Estimates for ideal, clean interfaces

We ran surrogate r2SCAN+rVV10 on BiO2(111) (C2/c) covered by Er2O2Se(0001) (P-3m1) and found that its work of separation is 1.77 J/m². When RbTbSe2(10-14) (R-3m) covered by Ru(10-11) (P6_3/mmc) is calculated with surrogate r2SCAN+rVV10 (remark: this method failed a lab check: work of separation), the work of separation is 1.58 J/m².